Calculated results with some random noise added

zinc-blende GaAs, Se on the As site paired with Te in place of one As atom; approximate HSE06; binding energy (positive if they attract) (between neutral defects) -0.28 eV
cubic Y2O3 [Ia-3], Hf on Y's site next to interstitial O; approximate HSE06; stabilization energy of the pair in Hf_Y(+1) + O_i(+1) → Hf_Y–O_i(+2) -0.22 eV
monoclinic HfO2 [P21/c], complex of a V_Hf vacancy and a H_i interstitial; approximate HSE06 (remark: v_Hf(-4) may not be converged); binding energy (Fermi level at mid-gap) 2.66 eV
wurtzite GaN, C atom occupying a N site next to C at a N site; approximate HSE06; binding energy (positive if they attract) (Fermi level at the conduction band's bottom) -0.42 eV